hexagonal V$_{2}$Ni$_{3}$Si (P6$_{3}$/mmc, #194)
functional: ML-r²SCAN
sunlight absorbed by an opaque piece: 38.9 %

tetragonal VMg$_{9}$Sn$_{2}$ (P4/mmm, #123)
functional: ML-r²SCAN
sunlight absorbed by an opaque piece: 32.6 %

orthorhombic Ta$_{11}$Hf$_{4}$Al$_{20}$ (Immm, #71)
functional: ML-r²SCAN
sunlight absorbed by an opaque piece: 42.4 %

CrZr2 (P2/m)
functional: ML-r²SCAN
sunlight absorbed by an opaque piece: 40.7 %

Sc6WC6 (R-3)
functional: ML-r²SCAN
sunlight absorbed by an opaque piece: 53.4 %

tetragonal Ti$_{16}$Mn$_{4}$Al$_{3}$Pd (P4/mmm, #123)
functional: ML-r²SCAN
sunlight absorbed by an opaque piece: 41.5 %

orthorhombic Y$_{3}$Sc$_{8}$Ga$_{18}$CuPt (Cmm2, #35)
functional: ML-r²SCAN
sunlight absorbed by an opaque piece: 43.2 %

cubic Zn$_{6}$Sn$_{2}$Ge (F-43m, #216)
functional: ML-r²SCAN
sunlight absorbed by an opaque piece: 23.9 %

triclinic Y$_{22}$Sc$_{7}$Ge$_{2}$Pd$_{2}$ (P-1, #2)
functional: ML-r²SCAN
sunlight absorbed by an opaque piece: 44.5 %

rhombohedral BaMgZn$_{2}$In$_{2}$ (R-3m, #166)
functional: ML-r²SCAN
sunlight absorbed by an opaque piece: 37.4 %

tetragonal Ti$_{2}$ZrPdN (P4/mmm, #123)
functional: ML-r²SCAN
sunlight absorbed by an opaque piece: 46.0 %

orthorhombic SrCaPt$_{2}$Ga$_{4}$ (Amm2, #38)
functional: ML-r²SCAN
sunlight absorbed by an opaque piece: 39.3 %

rhombohedral Sr$_{2}$Zn$_{15}$Ga$_{2}$Ag$_{12}$Ir$_{9}$ (R-3m, #166)
functional: ML-r²SCAN
sunlight absorbed by an opaque piece: 36.9 %

tetragonal Ba$_{2}$Pt$_{3}$AuSn$_{4}$ (P-4m2, #115)
functional: ML-r²SCAN
sunlight absorbed by an opaque piece: 38.4 %

monoclinic MgPt$_{4}$Ge$_{3}$ (C2/m, #12)
functional: ML-r²SCAN
sunlight absorbed by an opaque piece: 41.8 %

Zr3As3Te (I-43m)
functional: ML-r²SCAN
sunlight absorbed by an opaque piece: 54.7 %